Values estimated by a neural network for real and hypothetical materials.

When LiMn2F6 [R3] is calculated with ML-r²SCAN+U, the rate of change of the band gap with pressure is -26 meV/GPa.

We ran ML-r²SCAN+rVV10 shifted to the HSE06 gap on C9H7AgInF4P7 [P21/m] and found that its theoretical maximum power conversion efficiency of a 0.5 μm thick solar cell from direct absorption is 3 %.